Approximate values from a learned model for known or invented materials (not calculations).

Within ML-DFT (r2SCAN), Ti4Ru3Rh [Pmmm] is found to have an absorption of a small sphere in water (400 to 700 nm) of 7.08 μm²/μm³.

Within ML-DFT (r2SCAN), intermetallic Pd2MnGa [Fm-3m] is found to have an absorption of a small sphere in water (400 to 700 nm) of 26.6 μm²/μm³.

Ba2Y2Sc2S [I4/mmm] was studied in ML-r²SCAN+rVV10, where its absorption of a small sphere in water (400 to 700 nm) equals 27.8 μm²/μm³.

Within ML-DFT (r2SCAN), scandium gallium sulfide (Sc2GaS) [R-3] is found to have an absorption of a small sphere in water (400 to 700 nm) of 23.0 μm²/μm³.

Within ML-r²SCAN+rVV10, SrLa4Sb3Au5 [P4/mbm] is found to have an absorption of a small sphere in water (400 to 700 nm) of 14.4 μm²/μm³.

Within ML-DFT (r2SCAN), CaMgAg4Ga2 [R-3m] is found to have an absorption of a small sphere in water (400 to 700 nm) of 21.7 μm²/μm³.

Within ML-DFT (r2SCAN), intermetallic CrMg2Ru2 [I4/mmm] is found to have an absorption of a small sphere in water (400 to 700 nm) of 9.8 μm²/μm³.

yttrium platinum germanide (YPt2Ge) [Pnma] was studied in ML-DFT (r2SCAN), where its absorption of a small sphere in water (400 to 700 nm) equals 13.0 μm²/μm³.

Be2Nb3Al2Bi2Au10 [P4/n] was studied in ML-DFT (r2SCAN), where its absorption of a small sphere in water (400 to 700 nm) equals 14.6 μm²/μm³.

intermetallic Y5CoIr4 [P4/mmm] was studied in ML-DFT (r2SCAN), where its absorption of a small sphere in water (400 to 700 nm) equals 21.8 μm²/μm³.

Within ML-DFT (r2SCAN), intermetallic Zr2TiRh3 [R-3m] is found to have an absorption of a small sphere in water (400 to 700 nm) of 10.9 μm²/μm³.

intermetallic ScPdSn [P-62m] was studied in ML-DFT (r2SCAN), where its absorption of a small sphere in water (400 to 700 nm) equals 13.6 μm²/μm³.